Rough figures, taken from calculations and perturbed at random.

Entry for Sc on Hf's site next to interstitial F in monoclinic HfO2 (P21/c) (remark: Sc_Hf–F_i(0) can rearrange into a lower defect; the host may rearrange around Sc_Hf–F_i(0); Sc_Hf–F_i can rearrange into a lower defect; the host may rearrange around F_i(0); F_i can rearrange into a lower defect): approximate hybrid DFT (HSE06) pairing energy (neutral pair from neutral constituents, > 0 is attractive) = about 0.9 eV.
The short answer is that the approximate hybrid DFT (HSE06) pairing energy (neutral pair from neutral constituents, > 0 is attractive) for the V_Se-Re_W complex in 2H-WSe2 (remark: the donor level of Re_W is probably too deep) is about 0.86 eV.
The value we adopt for the approximate hybrid DFT (HSE06) pairing energy (neutral pair from neutral constituents, > 0 is attractive) of the Si_Ge-P_Ge complex in alpha-quartz GeO2 is 0.08 eV.
With approximate hybrid DFT (HSE06), the pairing energy (neutral pair from neutral constituents, > 0 is attractive) for the Ga_Ti-Ga_Ti complex in rutile (TiO2) (remark: sensitive to the host's soft mode; Ga_Ti–Ga_Ti can rearrange into a lower defect) is about -0.1 eV.
The pairing energy (neutral pair from neutral constituents, > 0 is attractive) obtained with approximate hybrid DFT (HSE06) for Li on Zn's site next to N on O's site in wurtzite ZnO (P63mc) (remark: a level of Li_Zn(0) may be missing; Li_Zn probably holds its hole too weakly here) is about 1.2 eV.
For the Cd_Ga-C_N complex in wurtzite GaN, the approximate hybrid DFT (HSE06) pairing energy (neutral pair from neutral constituents, > 0 is attractive) is 1.1 eV.
Entry for As on Si's site next to Sb on Si's site in zinc-blende SiGe (F-43m, an ordered alloy): approximate hybrid DFT (HSE06) pairing energy (neutral pair from neutral constituents, > 0 is attractive) = about 0.4 eV.
We consider the O_S-N_S complex in 2H-MoS2 (P63/mmc) (remark: N_S–O_S(0) has its parts in two layers), for which the approximate hybrid DFT (HSE06) pairing energy (neutral pair from neutral constituents, > 0 is attractive) is 0.0 eV.
Approximate hybrid DFT (HSE06) pairing energy (neutral pair from neutral constituents, > 0 is attractive) for the Mg_Al-Mg_Al complex in α-Al2O3 (R-3c): about 0.78 eV.
Note that the approximate hybrid DFT (HSE06) pairing energy (neutral pair from neutral constituents, > 0 is attractive) for the V_W-Cl_Se complex in 2H-WSe2 (P63/mmc) is about 2.13 eV.
For the pairing energy (neutral pair from neutral constituents, > 0 is attractive) for the Sn_Hf-Nb_Hf complex in monoclinic HfO2 (P21/c), the approximate hybrid DFT (HSE06) value is about 0.7 eV.
For the Ni_i-Al_Si complex in diamond cubic Si, approximate hybrid DFT (HSE06) gives the pairing energy (neutral pair from neutral constituents, > 0 is attractive) as about 0.73 eV.
The approximate hybrid DFT (HSE06) number for the pairing energy (neutral pair from neutral constituents, > 0 is attractive) of Ga on Ti's site next to Nb on Ti's site in rutile TiO2 (P42/mnm) (remark: sensitive to the host's soft mode) is about 3.05 eV.
Question: For the O_i-B_Si complex in beta-Si3N4 (remark: B_Si–O_i(0) can rearrange into a lower defect; B_Si–O_i can rearrange into a lower defect), what is the pairing energy (neutral pair from neutral constituents, > 0 is attractive) in approximate hybrid DFT (HSE06)? Answer: about 2.02 eV.
Checked the approximate hybrid DFT (HSE06) pairing energy (neutral pair from neutral constituents, > 0 is attractive) for the Zr_Al-F_O complex in sapphire (Al2O3) and got about 2.0 eV.
